# Approximate values from a learned model for real and hypothetical materials (not first-principles results)

We ran ML-r2SCAN on a learned potential's paths on calcium vacancy hopping in Ca2TiO4 in Pbam, orthorhombic (ion charge: 2, path: the easiest) and found that its barrier height for migration is 0.68 eV. When calcium vacancy hopping in Ca16Si17Ir34 in F-43m, cubic (path: the easiest) is calculated with ML-r2SCAN on a learned potential's paths, the barrier height for migration is 1.38 eV. When rhodium vacancy hopping in RhPdGe in P4/nmm, tetragonal (path: the easiest) is calculated with ML-r2SCAN on a learned potential's paths, the barrier height for migration is 1.75 eV. When calcium vacancy hopping in Ca2HgZnS4 in I-4, tetragonal (ion charge: 1, path: the easiest) is calculated with ML-r2SCAN+rVV10 on a learned potential's paths, the barrier height for migration is 0.64 eV.